Task: estimate the ML-r²SCAN result for KTi12Ga3C6O6 (11-20) [P-62m, no. 189].
Answer: surface energy 1.52 J/m2